Surrogate-model predictions

| compound | space group | case | method | remark | result |
|---|---|---|---|---|---|
| zirconium silicate | I41/amd | pair made of iron at the zirconium position and carbon at the zirconium position | ML-estimated HSE06 hybrid DFT | shallow levels aren't counted | double acceptor level (1-/2-) above Ev 4.16 eV |
| zirconium dioxide | P42/nmc | S_i migration, tetragonal, net charge 0 | estimated r2SCAN meta-GGA | - | migration barrier 0.97 eV |
| aluminum oxide | C2/m | C_i migration, θ-phase, net charge +4 | ML-estimated r2SCAN meta-GGA | - | migration barrier 1.57 eV |
| c-silicon | - | pair made of an interstitial manganese atom and a substitutional aluminum dopant | ML-estimated HSE06 hybrid DFT | - | complex binding energy (Al_Si^{1-} + Mn_i^{2+} → (Al_Si–Mn_i)^{1+}, positive means attraction) 1.2 eV |
| boron nitride | F-43m | pair made of phosphorus at the nitrogen position and carbon at the boron position | ML-HSE06 hybrid DFT | - | complex binding energy (C_B^{1+} + P_N^{0} → (C_B–P_N)^{1+}, positive means attraction) 0.72 eV |
| calcium fluoride | Fm-3m | pair made of titanium at the calcium position and boron at the calcium position | ML-HSE06 hybrid DFT | shallow levels aren't counted | triple donor level (3+/2+) above Ev 4 eV |
| 4H-silicon carbide | P63mc | pair made of an interstitial oxygen atom and an interstitial nickel atom | ML-estimated HSE06 hybrid DFT | shallow levels aren't counted | double donor level (2+/1+) above Ev 0.12 eV |
| wurtzite zinc oxide | P63mc | pair made of zirconium at the zinc position and titanium at the zinc position | ML-estimated HSE06 hybrid DFT | - | complex binding energy (Ti_Zn^{1+} + Zr_Zn^{2+} → (Ti_Zn–Zr_Zn)^{3+}, positive means attraction) -0.84 eV |
| wurtzite AlN | P63mc | Ga on Al's site next to Sn on Al's site | surrogate HSE06 hybrid DFT | shallow levels aren't counted | transition level (1+/1-) above Ev 4.49 eV |
| beta-silicon nitride | - | pair made of zirconium at the silicon position and aluminum at the silicon position | surrogate HSE06 hybrid DFT | - | complex binding energy (Al_Si^{1-} + Zr_Si^{1-} → (Al_Si–Zr_Si)^{2-}, positive means attraction) -0.58 eV |
| zinc-blende gallium phosphide | F-43m | pair made of zirconium at the gallium position and iron at the gallium position | estimated HSE06 hybrid DFT | - | complex binding energy (n-type limit, EF = Ec, positive means attraction) 0.15 eV |
| α-quartz germania | P3121 | pair made of an interstitial hydrogen atom and carbon at the oxygen position | surrogate HSE06 hybrid DFT | - | complex binding energy (C_O^{0} + H_i^{1+} → (C_O–H_i)^{1+}, positive means attraction) 0.66 eV |
| ZnSe | F-43m | Ba migration by the vacancy mechanism, zinc-blende, on Zn's site, paired with a vacancy of Zn, charge -2 | surrogate r2SCAN meta-GGA | - | migration barrier 1.83 eV |
| cubic yttria | - | pair made of titanium at the yttrium position and carbon at the yttrium position | ML-estimated HSE06 hybrid DFT | - | complex binding energy (neutral pair from neutral constituents, positive means attraction) 1.48 eV |
| diamond (carbon) | - | pair made of an interstitial potassium atom and a lattice vacancy | ML-HSE06 hybrid DFT | shallow levels aren't counted | donor level (1+/0) above Ev 0.91 eV |
| diamond-cubic Ge | Fd-3m | Sb on Ge's site next to interstitial N | estimated HSE06 hybrid DFT | - | complex binding energy (Sb_Ge^{1+} + N_i^{0} → (Sb_Ge–N_i)^{1+}, positive means attraction) 0.21 eV |
| monoclinic hafnia | - | pair made of an interstitial nitrogen atom and aluminum at the hafnium position | estimated HSE06 hybrid DFT | - | complex binding energy (Al_Hf^{1-} + N_i^{1-} → (Al_Hf–N_i)^{2-}, positive means attraction) 0.33 eV |
| MgO | Fm-3m | Hf on Mg's site next to interstitial Na | ML-HSE06 hybrid DFT | - | complex binding energy (Hf_Mg^{2+} + Na_i^{1+} → (Hf_Mg–Na_i)^{3+}, positive means attraction) -0.86 eV |
| bixbyite indium(III) oxide | - | pair made of scandium at the indium position and carbon at the oxygen position | ML-predicted HSE06 hybrid DFT | shallow levels aren't counted | transition level (4+/2+) below Ec 0.39 eV |
| alpha-quartz silica | - | pair made of tin at the silicon position and barium at the silicon position | ML-HSE06 hybrid DFT | - | complex binding energy (Ba_Si^{0} + Sn_Si^{0} → (Ba_Si–Sn_Si)^{0}, positive means attraction) 0.86 eV |
| sinoite (disilicon dinitride oxide) | - | pair made of an interstitial sodium atom and an interstitial copper atom | surrogate HSE06 hybrid DFT | - | complex binding energy (n-type limit, EF = Ec, positive means attraction) 0.04 eV |
| CuAu-I ordered In0.5Ga0.5As | - | pair made of a gallium-site vacancy and iron at the indium position, an ordered alloy | ML-HSE06 hybrid DFT | - | complex binding energy (n-type limit, EF = Ec, positive means attraction) -0.18 eV |
| cadmium telluride | F-43m | Be_i migration, zinc-blende, doubly positive | ML-estimated r2SCAN meta-GGA | - | migration barrier 0.66 eV |
| beryllium oxide | P63mc | N_i migration, wurtzite, singly positive | ML-predicted r2SCAN meta-GGA | - | migration barrier 2.16 eV |
| wurtzite gallium nitride | P63mc | pair made of magnesium at the gallium position and chlorine at the nitrogen position | estimated HSE06 hybrid DFT | - | complex binding energy (n-type limit, EF = Ec, positive means attraction) 1.07 eV |
| LaAlO3 | R-3c | Pd migration by the interstitial mechanism, rhombohedral, charge +2 | surrogate HSE06 hybrid DFT | - | migration barrier 2.34 eV |
| hafnon (hafnium silicate) | - | pair made of a hafnium-site vacancy and sodium at the silicon position | ML-estimated HSE06 hybrid DFT | - | complex binding energy (Na_Si^{2-} + V_Hf^{4-} → (Na_Si–V_Hf)^{6-}, positive means attraction) -0.89 eV |
| 2H-molybdenum disulphide | P63/mmc | pair made of hafnium at the molybdenum position and hafnium at the molybdenum position | ML-HSE06 hybrid DFT | - | complex binding energy (neutral pair from neutral constituents, positive means attraction) 0.2 eV |
| ordered Hf0.5Zr0.5O2 | Pc | pair made of a hafnium-site vacancy and phosphorus at the hafnium position, an ordered alloy | estimated HSE06 hybrid DFT | - | complex binding energy (P_Hf^{1+} + V_Hf^{0} → (P_Hf–V_Hf)^{1+}, positive means attraction) 0.89 eV |
| ZB indium phosphide | - | pair made of germanium at the indium position and boron at the indium position | ML-estimated HSE06 hybrid DFT | - | complex binding energy (EF = Ev + Eg/2, positive means attraction) -0.08 eV |
| tin dioxide | P42/mnm | W_i migration, rutile, doubly positive | estimated r2SCAN meta-GGA | - | migration barrier 1.45 eV |
| ceria (cerium dioxide) | Fm-3m | pair made of niobium at the cerium position and fluorine at the oxygen position | ML-predicted HSE06 hybrid DFT | - | complex binding energy (F_O^{1+} + Nb_Ce^{1-} → (F_O–Nb_Ce)^{0}, positive means attraction) 0.33 eV |